Machine-learning estimates, not calculations

Compound; Method; Remark; Work of separation [J/m²]
Co2FeSi(110) [Fm-3m] deposited on Sb2Se3(101) [Pnma]; ML-estimated r2SCAN+rVV10; this method failed a lab check: work of separation; 1.77
BaSnF6(11-20) [R-3] deposited on BaTiF6(11-20) [R-3m]; ML-estimated r2SCAN+rVV10; -; 0.71
W(111) [Im-3m] deposited on TlInS2(10-12) [P63/mmc]; ML-estimated r2SCAN+rVV10; this method failed a lab check: work of separation; 2.45
C2/m Nb2Se(100) on Fm-3m Pt(110); ML-estimated r2SCAN+rVV10; -; 3.32
TiSb2(101) [I4/mcm] deposited on YNiBi(110) [F-43m]; ML-estimated r2SCAN+rVV10; this method failed a lab check: work of separation; 1.81
HfIr3(111) [Pm-3m] deposited on Hf2N2S(0001) [P-3m1]; ML-estimated r2SCAN+rVV10; this method failed a lab check: work of separation; 2.68
InP(111)A [F-43m] deposited on Mg2Sn(111) [Fm-3m]; ML-estimated r2SCAN+rVV10; -; 1.09
InGaAs2(100) [P-4m2] [zincblende (110)] deposited on LaYO3(100) [Pnma]; ML-estimated r2SCAN+rVV10; -; 1.41
Fm-3m ZrC(100) on Pbcn V2C(111); ML-estimated r2SCAN+rVV10; -; 3.21
P-3m1 CaMg2Sb2(0001) on F-43m GaAs(111)A; ML-estimated r2SCAN+rVV10; -; 0.95
Imma BaAg2(011) on P63/mmc TaS2(0001); ML-estimated r2SCAN+rVV10; -; 1.54
P4/mmm TiAlN2(001) [rock salt (100)] on P63/mmc NbSe2(0001); ML-estimated r2SCAN+rVV10; -; 1.97
BeAl2O4(100) [Pnma] deposited on MgB4(001) [Pnma]; ML-estimated r2SCAN+rVV10; -; 2.77
SiS2(010) [Ibam] deposited on CaMg2Bi2(0001) [P-3m1]; ML-estimated r2SCAN+rVV10; -; 0.24
AlP(110) [F-43m] deposited on CuScO2(11-20) [P63/mmc]; ML-estimated r2SCAN+rVV10; -; 1.31
Pm-3m FeNi3(100) on I4/mcm Mo5Si3(110); ML-estimated r2SCAN+rVV10; -; 4.75